Predictions of a model fitted to DFT (not simulated directly):

[ML-r²SCAN] Sn8Ba3Cl9 (11-20) surface (R-3, No. 148): surface formation energy = 0.19 J m-2
[ML-r²SCAN] Li8Zr18O41 (10-11) surface (P321, No. 150): surface formation energy = 1.14 J m-2
[ML-r2SCAN+U] lead scandium antimonate (100) surface (Imm2, No. 44): surface formation energy = 1.02 J m-2
[ML-r²SCAN] Cr5Al8 (P4/mmm), (101) surface: surface formation energy = 1.57 J m-2